Machine-learning estimates for known or invented materials (not first-principles results):

Formula & Space group & Functional & Shear modulus G [GPa] \\
\hline
Pd3Si & I4/mcm & ML-r2SCAN meta-GGA & 52 \\
Ta3Zn2 & P4/mbm & ML-r2SCAN meta-GGA & 97 \\
Sc2TcCu & Fm-3m & ML-r2SCAN meta-GGA & 46.6 \\
TbB3O6 & C2 & ML-r2SCAN meta-GGA & 44.2 \\
RhCr3Nb2 & R-3m & ML-r2SCAN meta-GGA & 78 \\
AlGa20Y11O48 & C2 & ML-r2SCAN meta-GGA & 72 \\
Ti7C6N & C2/m & ML-r²SCAN+rVV10 & 215 \\
Cu2SiSb2S & Imm2 & ML-r2SCAN meta-GGA & 28.2 \\